ML estimates (not first-principles results).

[ML-HSE06+SOC] AlAs0.625P0.375/In0.3125Ga0.6875As0.9375P0.0625 heterojunction on In0.0625Al0.9375P(001) (remark: this method failed a lab check): electron barrier from the first layer into the second = 0.06 eV
[ML-r²SCAN] ZnGa7 (space group Fm-3m), (111) surface: work function = 4.15 eV
[ML-r²SCAN] Co3Cs8FeMg8O48Sb12 (space group P21, #4): electronic permittivity by r2SCAN = 3.43
[ML-r2SCAN+rVV10 with HSE06 band edges] orthorhombic BeSiN2(010)/cubic CdF2(111) heterointerface: valence offset (film less substrate) = 2.95 eV
[ML-r2SCAN+rVV10] OsSc2Zn (space group Fm-3m, #225), (331) facet: work function = 3.72 eV
[ML-r2SCAN+rVV10 with HSE06 band edges] cubic KHgF3(110)/tetragonal PdS(110) heterointerface: valence offset (film less substrate) = -0.67 eV
[ML-r2SCAN+rVV10 with HSE06 band edges] tetragonal LaOBr(001)/orthorhombic Cu2ZnSiS4(010) heterointerface: valence offset (film less substrate) = -1.91 eV
[ML-r2SCAN with HSE06 band edges] Al3CaF15K4 (space group R3m, #160), hydrogen at an interstitial site, under the most favorable growth conditions for the defect (remark: further charges may be stable): formation energy with Fermi level in mid gap = 1.32 eV
[ML-r2SCAN+rVV10] Ir(001)/Al-terminated Ti2AlN(0001) stack (remark: this method failed a lab check): work of separation = 5.62 J/m²
[ML-r2SCAN+rVV10] a-Si0.55Ti0.2B0.15Al0.1O0.918N0.638 (remark: a learned potential made the glass): formation energy = -2.16 eV/atom
[ML-HSE] CoFe2S4 (space group I-42m): estimated band gap = 1.82 eV
[ML-r²SCAN] O6RbScZr2 (space group P-31m, #162), temperature: 300: mean lattice thermal conductivity with one isotope of each element at 300 K by the Boltzmann equation in r2SCAN = 4.7 W/(m K)